* Rb3TiVPtO8 (space group P3): ML-DFT (r2SCAN) vibrational free energy (600 K) -87 meV/atom
* LaMo2F11 (space group Ibam): ML-r²SCAN+U electron density of states mass 5.5 m_e